compound  symmetry  case  method  remark  result
monolayer GaTe on NbN(100)  -  -  ML-r2SCAN+rVV10 with HSE06 band edges  this method failed a lab check  electron barrier 0.3 eV
KCl2F7  P-1, No. 2  -  ML-r2SCAN meta-GGA  -  mean electron mass 4 m_e
CsTlSe3  Cmc21, No. 36  (0 1 0) surface plane  ML-r2SCAN meta-GGA  -  ionization energy 3.5 eV
ML PtTe2 supported on W(110)  -  -  ML-r2SCAN+rVV10  -  unrelaxed work of separation 2.0 J/m²
Li2Si13C13  P4/nnc  -  ML-r2SCAN meta-GGA  -  hole mass 1.0 m_e
Sr3In2Sn2  Immm, No. 71  -  ML-r2SCAN meta-GGA  -  bulk modulus 36 GPa
BeGa2SiN4  Pna21  at 300 K  ML-r2SCAN meta-GGA  -  isotopically pure lattice thermal conductivity 69 W/(m K)
amorphous C0.66H0.34 (2.675 g/cc)  -  -  ML-r2SCAN+rVV10  a learned potential made the glass  formation energy 0.3 eV/atom
Ti3Mo2Pd3C8  P-3  (01-12) surface  an ML model of the study of adsorption in HSE06+D4 (starting from r2SCAN's structures)  -  adsorption energy of H by HSE06+D4 -0.8 eV
KTaxNb1−xO3 (x = 0.75)/K0.5Na0.5Nb0.5Sb0.5O3 interface on SrTiO3(001)  -  -  an ML model of a dielectric-dependent hybrid+SOC  this method failed a lab check  electron barrier from the first layer into the second 1.1 eV
amorphous Te77Ge18S5  -  -  ML-r2SCAN+rVV10  a learned potential made the glass  density 5.3 g/cm³
Y2H4Se4IBr  Pbam, No. 55  -  ML-r2SCAN and HSE06  -  static permittivity 8
monolayer Sb2Te3 on Td-WTe2  -  -  ML-r2SCAN+rVV10 with HSE06 band edges  this method failed a lab check  electron barrier 0.3 eV
F-43m AlP(110) on R-3m NaHoS2(10-14)  -  -  ML-r2SCAN+rVV10 with HSE06 band edges  4f levels left out  valence offset (film less substrate) 0.9 eV
amorphous Al0.46Si0.42Y0.12O1.54N0.12  -  -  an ML model of a learned potential  -  density 3.0 g/cm³
amorphous Ti56La33Si11 oxide  -  -  ML-r2SCAN meta-GGA  a learned potential made the glass  estimated gap with tail states 3.3 eV